These calculated values have been blurred a little, so none is exact

1. monoclinic HfO2, Ba on Hf's site next to Lu on Hf's site: approximate HSE06 equilibrium binding energy at mid-gap -0.33 eV
2. 4H-SiC, substitutional P on the Si sublattice paired with a C vacancy: approximate HSE06 binding energy of the pair in charge state -1 2.13 eV
3. α-quartz SiO2, C on O's site next to Hf on Si's site: approximate HSE06 binding energy of the pair in charge state 0 -0.28 eV